Estimates, from a fitted model

ML-estimated band gap [eV]
C9.6V2.4H7FO3 2.27
S2C4I2Pd 1.96
Ca4NaAs3O12 5.07
K2TeBr5.76Cl0.24 2.05
orthorhombic CdSrGeSe4 (Ama2) 2.48
ZnBaGeS4 3.55
Zn2Ag0.24Cu10Sb3.76S13 1.40
monoclinic Rb0.7Cs0.3HgAsSe3 (P2_1/c) 1.86
Sr0.75Ca0.25S2O7 7.80
Ge0.23OAu0.77 1.18
YbCrAs2O8 3.00
SnAlKO4 4.54
monoclinic InAl2Te3 (C2/m) 1.66
PtS1.8Se0.2 0.86
ZnCa3Ba8As8 1.13
MnH2C2P3Br 2.09
Ho2O2CN2 4.73
Cu3Ho7KAs2O19 2.61
GdNdO3 5.33
Hg2CsCl5 3.79
CsDyHgSe3 (Cmcm) 2.44
Li0.5Zn0.5Si1.2Ga0.8N3 4.56
Sc0.9P1.1YO4Cl 4.93
Cs2BaNb2S11 2.09
MgTmB5O10 7.69
Co6TeS4Cl2 1.08
Mg2F2S6 3.02
GeC 2.58
Tb2AgKSe4 1.78
Ga0.4In0.6P 1.84
Rb6K12Te5O22 3.29
Al0.9Ga0.3As0.1P0.7 1.78